# Properties predicted by machine learning for materials that may not exist (not simulated directly)

Rb2PtS2(013)/cubic GaN(110) stack by ML-r2SCAN+rVV10 (remark: this method failed a lab check) => work of separation 0.8 J/m²
Sc3InN(100)/NdTe(100) stack by ML-r2SCAN+rVV10 (remark: this method failed a lab check) => work of separation 1.3 J/m²
BaAgSb(0001)/Sr2B2O5(001) stack by ML-r2SCAN+rVV10 (remark: this method failed a lab check) => work of separation 0.7 J/m²
P-3m1 CaMg2Sb2(0001) on I4/mmm Ca4P2O(001) by ML-r2SCAN+rVV10 (remark: this method failed a lab check) => work of separation 1.0 J/m²
SrMg2Sb2(0001)/CaP(10-10) stack, fit 2 by ML-r2SCAN+rVV10 (remark: this method failed a lab check) => work of separation 1.1 J/m²
RbHoS2(0001)/As2S3(010) stack by ML-r2SCAN+rVV10 (remark: this method failed a lab check) => work of separation 0.3 J/m²
CsPbCl3(100)/monoclinic HfZrO4(001) [ferroelectric hafnia (100)] stack by ML-r2SCAN+rVV10 (remark: this method failed a lab check) => work of separation 0.8 J/m²
P21/c NdSe2(100) on P63/mmc MoSe2(0001) by ML-r2SCAN+rVV10 (remark: this method failed a lab check) => work of separation 0.3 J/m²
CoAl(110)/AlGaN2(010) [wurtzite (10-10)] stack, fit 4 by ML-r2SCAN+rVV10 (remark: this method failed a lab check) => work of separation 2.3 J/m²
ZrW2(111)/Cu3Al(100) stack by ML-r2SCAN+rVV10 (remark: this method failed a lab check) => work of separation 4.4 J/m²
SiGe(110)/CdCN2(01-12) stack, fit 2 by ML-r2SCAN+rVV10 (remark: this method failed a lab check) => work of separation 1.3 J/m²
Pnma Co2Si(100) on Cmcm TaB(001), fit 4 by ML-r2SCAN+rVV10 (remark: this method failed a lab check) => work of separation 5.9 J/m²